Wherever a method is named below, the value is a machine-learned estimate of what it would give, not a calculation or measurement. Some random noise has been added.

We report the estimated r2SCAN interface segregation energy (referenced to the dopant inside the semiconductor, negative if the best interface site attracts it) for interstitial Sc placed at the amorphous Lu0.8Ti0.2O1.6-on-Si(001) interface (remark: an idealized interface; a learned potential made the glass) as -2.9 eV.
The estimated HSE06 functional places the neutral-pair binding energy for the Au_i defect as a nearest neighbour of the Ta_i defect in rutile GeO2 at about 1.39 eV.
Q: What is the estimated r2SCAN interfacial segregation energy (energy at the preferred interface site, taking the semiconductor interior as zero) for the ScB12/Si(001) heterointerface hosting the Ru interstitial (remark: an idealized interface)? A: -1.9 eV.
Question: For AgMg(110) on Si-ended 312 MAX-type Ti3SiC2(0001) with H at a coverage of 0.58 ML trapped beneath the film (remark: this method has passed no lab check, and failed one on pairs that react), what is the relaxed separation work in estimated r2SCAN+rVV10? Answer: about 1.34 J/m².
For the complex binding energy (sum of the two neutral formation energies minus that of the neutral pair) for Pt occupying one In site in the first coordination shell of the Fe-on-In substitution in In0.5Ga0.5As, with In and Ga in alternate (001) planes (the real alloy is mostly random), the estimated HSE06 value is about 0.4 eV.
Entry for Cl on the Ge sublattice in the first coordination shell of one S atom in an interstitial position in Ge (Fd-3m): estimated HSE06 binding energy (neutral pair relative to its separate neutral parts, positive if bound) = about 2.1 eV.
Next is the In_N substitutional defect immediately neighbouring a single Cr atom replacing Si in orthorhombic Si2N2O, where estimated HSE06 puts the pair stabilization energy (energy saved by combining two neutral defects into a neutral complex) at about 0.9 eV.
Within estimated HSE06, the pair binding energy (neutral charge states, negative if unbound) for a single Cu atom replacing Ge immediately neighbouring the C-on-Ge substitution in Ge comes to about 0.9 eV.
For a system consisting of the nearest-neighbour configuration of a vacancy left by a missing O atom and Ni on the Hf sublattice in polar orthorhombic HfO2, the estimated HSE06 pair binding energy (energy of the isolated neutral defects minus that of the neutral pair) is about 5.0 eV.
This section concerns a dopant-vacancy complex of composition Al2C2V in germanium, whose cluster binding energy (isolated neutral vacancy and dopants minus the neutral cluster) in estimated HSE06 is 0.75 eV.
If you need the total vacancy-dopant binding energy for the NBi2V complex in Ge (Fd-3m) (remark: all defects neutral), estimated HSE06 gives 5.17 eV.
Estimated segregation energy (energy change on moving the dopant from inside the semiconductor to its most stable interface site) for the C_i defect at the amorphous Ga2O3/Ge(001) interface (remark: an idealized interface; a learned potential made the glass) (estimated r2SCAN): -1.4 eV.
The predicted pair binding strength (energy by which the neutral pair lies below its separate neutral constituents) for the nearest-neighbour pair of substitutional Se on the S site and C on the S sublattice in bulk 2H-WS2, using estimated HSE06, is about 0.1 eV.
System: NaF(001) (rock salt structure) covered first with 8.0 atoms/nm² of Mn and then with Cr(110) (remark: this method failed a lab check: a work of adhesion's change between two substrates); functional: estimated r2SCAN+rVV10; relaxed interfacial work of separation: 1.0 J/m2.
Applied to the Pt_Mo substitutional defect paired with a single Ni adatom at nearest-neighbour distance in monolayer MoS2 (remark: all defects neutral), estimated HSE06 gives the pair binding energy as about 2.4 eV.
In the estimated r2SCAN description of In at a site normally held by Si located at the Si(111)/ErBi boundary (remark: an idealized interface), the segregation energy is -0.9 eV.
Our estimated r2SCAN estimate of the film-substrate work of separation (including relaxation, with the impurity remaining on the surface where it is more stable) for Pd(111)/Pt-ended PtCoO2(0001) (delafossite structure) with O at a coverage of 0.43 ML between film and substrate (remark: not checked against measurements) is 2.5 J/m².
